According to ML-r2SCAN meta-GGA, a Nb5Si3 contact to Cd2SeTe(001) has an interface energy of 0.93 J/m². According to ML-r2SCAN meta-GGA, NaCaBP2O8 (space group Cc) has a B0 of 73 GPa. According to ML-r2SCAN+U+rVV10, the (10-17) surface of Na3MnIn3O8 (space group R-3m) has an ionization potential of 5.04 eV. At the ML-HSE06 hybrid DFT level, a vanadium dopant on a Zr site in Mg4ZrN4 (space group P-1) (remark: further charges may be stable) shows a (−1/0) thermodynamic transition level above the valence band edge of 2.42 eV. According to ML-r2SCAN+rVV10, Rb15Li8Ag12Br45 (space group Immm) has an enthalpy of formation of -1.30 eV per atom. At the ML-r2SCAN+rVV10 with HSE06 band edges level, the fcc Au(110)/monoclinic B4C(010) contact (remark: this method failed a lab check) shows an electron barrier height of 2.35 eV. At the ML-r2SCAN with hybrid band edges level, a-Al2O3/Ge7Sn (remark: a learned potential made the glass; this method failed a lab check) shows an electron barrier from Ge7Sn into Al2O3 of 3.14 eV. At the ML-r2SCAN meta-GGA level, Zr5Sn2Si (space group Cmme) shows an enthalpy of formation of -0.69 eV per atom. At the ML model of a learned potential level, glassy Si24.6Sc7.4Y3.2O64.9 shows a mass per unit volume of 2.72 g cm⁻³. According to ML-HSE06+SOC, the junction between GaAsP (50% P) and SiGe (25% Ge) (substrate: GaAs(001)) (remark: this method failed a lab check) has a hole barrier from GaAs0.5P0.5 into Si0.75Ge0.25 of -0.18 eV. At the ML-r2SCAN+rVV10 with HSE06 band edges level, a Cl_S center in KYHfS4 (space group Pmma) (remark: further charges may be stable) shows a (0/+1) thermodynamic transition level above the valence band edge of 2.38 eV. At the ML-HSE06 hybrid DFT level, TlPb8O4F9 (space group P4/n) shows a predicted bandgap of 3.96 eV. According to ML-r2SCAN+rVV10, Os(0001) in contact with SrMoO4(112) (remark: this method failed a lab check) has a W_sep of 0.94 J/m². At the ML-r2SCAN meta-GGA level, Zr7GaSi11Ge (space group P6_3/mmc) shows an unscreened plasma frequency of 3.11 eV. At the ML-r2SCAN+rVV10 level, Sc2Te5O13 (space group P-1) shows a hole effective mass of 2.19 m_0. According to ML-r2SCAN meta-GGA, a LaIr2 contact to AlGaAs2(001) has an interface energy of 0.17 J/m².